Estimated by a model fitted to DFT

a Pnma PtGe(101)/R3̄m Sb₂Te₃(0001) junction was studied in ML-predicted r²SCAN+rVV10 (remark: this method failed a lab check: work of separation), where its interface separation energy equals 0.9 J m⁻².
P-6m2 MoC(10-10) on Pnma SrSnO3(010) was studied in ML-predicted r²SCAN+rVV10 (remark: this method failed a lab check: work of separation), where its interface separation energy equals 2.18 J m⁻².
Within ML-predicted r²SCAN+rVV10, Fd-3m Bi2Ir2O7(100) on R-3m BaSiF6(10-10) (remark: this method failed a lab check: work of separation) is found to have an interface separation energy of 0.36 J m⁻².
a F4̄3m CdTe(111)B/Fm3̄m K₂Pt(111) junction was studied in ML-predicted r²SCAN+rVV10, where its interface separation energy equals 0.79 J m⁻².